Estimates, from a fitted model

Li0.8Ag0.2 has a room-temperature ML-estimated work function of 2.8 eV.

WC0.8056Ir0.2014 has a room-temperature ML-estimated work function of 4.3 eV.